# Approximate values from a learned model for possibly hypothetical materials

When a Li_Ca center in CaZrGeO5 (space group P-1) is calculated with ML-HSE (remark: further charges may be stable), the transition level ε(−1/0) measured from the VBM is 1.10 eV.